Surrogate-model predictions

Crystal & Symmetry & System & Functional & Result \\
\hline
2H-WSe2 & P63/mmc & N on Se's site next to Re on W's site & estimated hybrid DFT (HSE06) & binding energy of the complex for (N(Se)–Re(W))⁰ formed from N(Se)⁻ + Re(W)⁺ (energy released on pairing) 0.42 eV \\
cubic boron monoarsenide & F-43m & Ag dopant on a B site adjacent to a Li dopant on a B site & ML-hybrid DFT (HSE06) & binding energy of the complex for (Ag(B)–Li(B))⁰ formed from Ag(B)⁰ + Li(B)⁰ (energy released on pairing) 1.08 eV \\
orthorhombic hafnium(IV) oxide (HfO2) & Pca21 & Cu in an interstitial position adjacent to N in an interstitial position & ML-predicted hybrid DFT (HSE06) & binding energy of the complex for neutral defects (energy released on pairing) 3.19 eV \\
alpha-quartz GeO2 & P3121 & Mg on Ge's site next to P on Ge's site & surrogate hybrid DFT (HSE06) & binding energy of the complex for neutral defects (energy released on pairing) 4.48 eV \\
aluminium nitride (AlN) & - & La dopant on an Al site adjacent to a Si dopant on an Al site & surrogate hybrid DFT (HSE06) & binding energy of the complex for (La(Al)–Si(Al))⁺ formed from La(Al)⁰ + Si(Al)⁺ (energy released on pairing) 0.22 eV \\
C & Fd-3m & B on C's site next to interstitial Cl & estimated hybrid DFT (HSE06) & binding energy of the complex for neutral defects (energy released on pairing) 4.89 eV \\
diamond-cubic Ge & Fd-3m & O on Ge's site next to Te on Ge's site & surrogate hybrid DFT (HSE06) & binding energy of the complex for Fermi level at the valence band maximum (energy released on pairing) 0.37 eV \\
gallium(III) antimonide (GaSb) & - & Ga vacancy defect adjacent to K in an interstitial position & ML-hybrid DFT (HSE06) & binding energy of the complex for (Vac(Ga)–K(i))²⁻ formed from Vac(Ga)³⁻ + K(i)⁺ (energy released on pairing) 1.12 eV \\
alpha-Al2O3 & R-3c & Cl on O's site next to Sn on Al's site & estimated hybrid DFT (HSE06) & binding energy of the complex for Fermi level in the middle of the gap (energy released on pairing) -0.41 eV \\
rutile tin(IV) oxide & - & Ta dopant on a Sn site adjacent to a Ta dopant on a Sn site & ML-hybrid DFT (HSE06) & binding energy of the complex for neutral defects (energy released on pairing) -0.21 eV \\
wurtzite ZnO & P63mc & Mg on Zn's site next to N on O's site & estimated hybrid DFT (HSE06) & binding energy of the complex for neutral defects (energy released on pairing) 0.01 eV \\
wurtzite beryllium monoxide & P63mc & Mg dopant on a Be site adjacent to a Zr dopant on a Be site & ML-estimated hybrid DFT (HSE06) & binding energy of the complex for (Mg(Be)–Zr(Be))⁴⁻ formed from Mg(Be)²⁻ + Zr(Be)²⁻ (energy released on pairing) 0.5 eV \\